Rough figures, taken from calculations and perturbed at random.

For Zn on Ga's site next to a vacancy of Ga in InGaZnO4 (P2/m, an ordered alloy) (remark: the host may rearrange around Zn_Ga–v_Ga(0); the host may rearrange around Zn_Ga–v_Ga(-1)), the approximate HSE06 ε(0/-1) − Ev is 0.97 eV.
As for an Al_Si-Al_Si pair in zircon (ZrSiO4), the binding energy (energy released on pairing) for Fermi level in the middle of the gap with approximate HSE06 comes out at -0.33 eV.
If you need the E_seg (from bulk Ge) for an interstitial copper impurity at the film-substrate interface of Si0.5Ge0.5 on Ge(001) (1.55×10¹⁴ cm⁻²) (remark: another sort of site lies lower; the alloy is an ordered stand-in), approximate HSE06 gives -0.29 eV.
With the approximate r2SCAN functional, the lowest obtained energy ΔE_min at 4.24 Å defect spacing and charge -2, measured from the closest-pair configuration for a C_O-Sn_Hf pair in baddeleyite-type hafnium oxide works out to 0.7 eV.
The approximate HSE06 value of the Ec − ε(+3/+1) for a F_O-V_O pair in hafnium silicate (No. 141) is 4.10 eV.
Approximate r2SCAN predicts the GB segregation energy at the energetically preferred site for Tl in the Rh matrix (T = 500 K) to be -1.19 eV.
Q: What is the approximate HSE06 metastable ε(-2/-3) − Ev for C on O's site next to C on O's site in monoclinic HfO2 (P21/c) (remark: a level of C_O–C_O may be missing)? A: about 5.4 eV.
Evaluating the conduction-band edge of InGaP2 above that of Li2CN2 for tetragonal InGaP2(100) [zincblende (110)]/tetragonal Li2CN2(101) with approximate r2SCAN+rVV10 with HSE06 band edges gives about -2.42 eV.
For the valence-band edge of MgS above that of ZnS0.375Se0.625 for the MgS/ZnS0.375Se0.625 heterojunction (substrate: Hg0.5Zn0.5S(001)), the approximate HSE06 + spin-orbit coupling value is about -1.4 eV.
According to approximate r2SCAN with HSE06 band edges, the Schottky barrier height for electrons for the LaPt5/O-terminated diamond(100) contact (remark: this method failed its lab check) equals 3.73 eV.
In approximate r2SCAN, the 3D migration energy barrier Em associated with vacancy-mediated Mg diffusion on the Rh sublattice in fcc rhodium is 2.4 eV.
